Estimates, from a fitted model

Columns: ML-estimated C11 [GPa]; ML-estimated thermal conductivity [W/(m K)]; ML-estimated Debye characteristic temperature [K]
NiPt3 | 317 61 284
FeIrCr | 337 18 412
KSrMgMoF9 | 94 1.7 359
Sr$_{9}$P$_{7}$CrO$_{28}$ | 126 2.1 446
CSe | 9.5 6.1 123
CoFe$_{2}$F$_{6}$ | 124 3.3 419
Ni2MnSi | 180 27 351
CoBi2Se2S2 | 67 0.9 183